Surrogate-model predictions

zinc blende ZnSe, F–vacancy pair moving on the Se sublattice, q=+3 / surrogate r2SCAN / migration barrier: 1.5 eV
Al2O3 [C2/m], As migration by the interstitial mechanism, θ-phase, charge +5 / estimated r2SCAN / migration barrier: 2.18 eV
zinc blende AlAs, N–vacancy pair moving on the As sublattice, q=-1 / ML-HSE06 / migration barrier: 2.61 eV
ZnS [F-43m], Ti migration by the interstitial mechanism, zinc-blende, charge +4 / ML-r2SCAN / migration barrier: 1.85 eV
wurtzite BeO, $\mathrm{W_{i}}$ migration, q=+4 / estimated r2SCAN / migration barrier: 2.84 eV
tetragonal SnO, $\mathrm{Co_{i}}$ migration, q=+1 / ML-predicted r2SCAN / migration barrier: 0.78 eV
C54 TiSi$_{2}$, P–vacancy pair moving on the Ti sublattice / estimated r2SCAN / migration barrier: 3.6 eV
YOF [R-3m], Hf migration by the interstitial mechanism, rhombohedral, charge +2 / ML-estimated r2SCAN / migration barrier: 2.14 eV